Estimates for ideal, clean interfaces

Fm-3m ScN(100) on P42/mnm ZnSb2O6(100) by ML-r²SCAN+rVV10 → work of separation per unit area 1.37 J/m²
interface between La(001) and brookite-type TiO<sub>2</sub>(001) by ML-r²SCAN+rVV10 (remark: this method failed a lab check: a work of adhesion's change between two substrates) → interface separation energy 2.07 J/m²
Pm-3m ZrRh3(100) on Fm-3m Th(100) by ML-r²SCAN+rVV10 → work of separation per unit area 4.63 J/m²
ZnSiAs<sub>2</sub>(100) (I-42d) covered by Ir<sub>2</sub>P(100) (Fm-3m) by ML-r²SCAN+rVV10 (remark: this method failed a lab check: work of separation) → work of separation per unit area 3.35 J/m²
NbSe<sub>2</sub>(0001) (P6<sub>3</sub>/mmc) covered by Ir(100) (Fm-3m) by ML-r²SCAN+rVV10 → work of separation per unit area 2.04 J/m²
Ga<sub>4</sub>GeO<sub>8</sub>(001) (C2/m) covered by Gd<sub>2</sub>BiO<sub>2</sub>(101) (I4/mmm) by ML-r²SCAN+rVV10 (remark: this method failed a lab check: work of separation) → work of separation per unit area 1.56 J/m²
NdGa<sub>2</sub>(0001) (P6/mmm) covered by YH<sub>2</sub>(111) (Fm-3m) by ML-r²SCAN+rVV10 → work of separation per unit area 1.64 J/m²
interface between Ni(111) and C54-type TiSi<sub>2</sub>(111) by ML-r²SCAN+rVV10 (remark: this method has passed no lab check, and failed one on pairs that react) → interface separation energy 3.89 J/m²